Estimates, from a fitted model

Columns: ML-estimated bulk modulus B [GPa]; ML-estimated Debye temperature [K]; ML-estimated volume per atom [Å³]
Ni3Ir | 230 390 11.82
B1.94TiAu0.06 [P6/mmm] | 239 1100 8.71
ReTlO$_{3}$ | 107 280 14.13
NCl3 | 6.8 160 25.0
GePSb$_{4}$ | 41.4 210 27.0
Rb$_{4}$SbW$_{2}$Br$_{15}$ | 11.8 110 34.1
RuTa$_{4}$N$_{3}$O$_{7}$ | 227 430 11.35
Fe2PbSnO4 | 62 270 14.87
Ni$_{2}$Ge [Pnma, no. 62] | 177 340 11.65
Mg$_{0.25}$Bi$_{0.75}$Pd$_{1.25}$Ge | 100 200 19.25
Sn$_{3}$Ni | 84 250 21.1
CsO$_{3}$ [I4/mcm, no. 140] | 16.1 150 21.4
Ti$_{0.9}$V$_{0.1}$ | 105 330 17.20
Ni$_{0.97}$Cu$_{0.03}$Re$_{2}$O$_{8}$ | 33.9 260 15.78
SmRu4Si12 | 173 540 14.66
Ti$_{7}$HfSr$_{8}$Te$_{24}$ | 36.4 180 30.3